In place of calculations or measurements, all entries below give a machine-learned model's estimate of what the named method would yield. Some random noise has been added.

The relaxed work of separation (cost per unit area of detaching the film, with the impurity on the more favourable face) for TiC(001) (rock salt structure) coated with W(110), with 13.1 atoms/nm² of S at the boundary (remark: this method has passed no lab check, and failed one on pairs that react), according to ML-r2SCAN+rVV10, is 1.4 J/m².
Modelling the TiAl(101)/polar orthorhombic hafnia-type HfO2(110) boundary decorated with 2.7 atoms of Al per square nanometre (remark: not checked against measurements) with ML-r2SCAN, one finds that the relaxed separation energy per unit area is 1.6 J/m2.
Property: impurity-modified work of separation; system: Mo-ended Mo3Si(110) (A15 structure) coated with TiN(001), with a sheet density of 4.0e14 Cl atoms per cm² at the boundary (remark: not checked against measurements); ML-r2SCAN value: 0.14 J/m².
With ML-r2SCAN, the work of adhesion (energy per area to part the interface into relaxed surfaces, leaving the impurity where the energy is lower) for the Bi(0001)/tungsten carbide-type TaN(10-10) interface after the addition of an amount of H equivalent to 1.33 ML (remark: not checked against measurements) is 0.2 J/m².
The short answer is that the ML-r2SCAN work of separation for the Rh(111)-on-olivine-type BeAl2O4(100) interface carrying a sheet density of 4.1e14 N atoms per cm² (remark: not checked against measurements) is 1.12 J/m².
The ML-r2SCAN+rVV10 data give the work of separation (relaxed, with the impurity staying on whichever surface gives the lower energy) for Al3Sc(111) bonded to rutile-type MgF2(110) with 5.9 Mg atoms per square nanometre in between (remark: this method failed a lab check: a work of adhesion's change between two substrates) as 0.6 J/m2.
When Co(0001) on delafossite-type PtCoO2(01-12) with 1.3e15 atoms/cm² of H trapped beneath the film (remark: not checked against measurements) is treated with ML-r2SCAN, the relaxed separation energy per unit area is 1.1 J/m2.
The interfacial work of separation (both surfaces relaxed, impurity retained by the one that binds it more strongly) obtained with ML-r2SCAN+rVV10 for CuAu(101) on Cu2O(111) (cuprite structure) with a sheet density of 4.3e14 Mn atoms per cm² between them (remark: this method failed a lab check: a work of adhesion's change between two substrates) is about 2.45 J/m².
The work of adhesion (energy per area to part the interface into relaxed surfaces, leaving the impurity where the energy is lower) obtained with ML-r2SCAN+rVV10 for Ce(111) in contact with Sr-ended SrHfO3(101) (orthorhombic perovskite structure) across an interface containing 2.3 atoms/nm² of H (remark: this method failed a lab check: a work of adhesion's change between two substrates) is 1.5 J/m².
ML-r2SCAN predicts the relaxed separation energy per unit area for Sn(100) in contact with PtSi(111) (MnP structure) across an interface containing C at 10.5 atoms per nm² (remark: not checked against measurements) to be about 0.9 J/m².
The ML-r2SCAN prediction for the work of adhesion (energy per area to part the interface into relaxed surfaces, leaving the impurity where the energy is lower) of the Os(0001)/ZrO2-ended cubic perovskite-type BaZrO3(001) interface after the addition of Ti at a coverage of 1/3 ML (remark: not checked against measurements) is about 2.7 J/m².
Estimated film-substrate work of separation (including relaxation, with the impurity remaining on the surface where it is more stable) for the Pd(111)-on-ZrO2(-111) (baddeleyite structure) interface carrying 12.8 atoms/nm² of C (remark: not checked against measurements) (ML-r2SCAN): 0.56 J/m².
This section concerns Ti-ended 312 MAX-type Ti3SiC2(0001) covered first with 6.2e14 atoms/cm² of F and then with Sn(100) (remark: this method has passed no lab check, and failed one on pairs that react), whose impurity-modified work of separation in ML-r2SCAN+rVV10 is 1.28 J/m2.
[ML-r2SCAN] The relaxed film-substrate work of separation for a film of TiN(001) on TaN(11-20) (ε-TaN structure) with H at 5.1 atoms per nm² at the interface (remark: not checked against measurements) is 0.37 J/m2.
Note that the ML-r2SCAN interfacial work of separation for W(110) bonded to Ta-ended tungsten carbide-type TaN(10-12) with N at an areal density of 2.3 nm^-2 in between (remark: not checked against measurements) is 4.4 J/m².
The entry for bixbyite-type In2O3(110) covered first with 0.58 ML of B and then with Ni(001) (remark: this method failed a lab check: a work of adhesion's change between two substrates) records the ML-r2SCAN+rVV10 relaxed work of separation (impurity left on the energetically preferred surface) as 2.8 J/m².
For a layer of Pd(001) on a substrate of tungsten carbide-type MoC(10-10) with 5.4e14 F atoms per square centimetre sandwiched between them (remark: not checked against measurements), we find the ML-r2SCAN relaxed film-substrate work of separation to be 1.17 J/m².
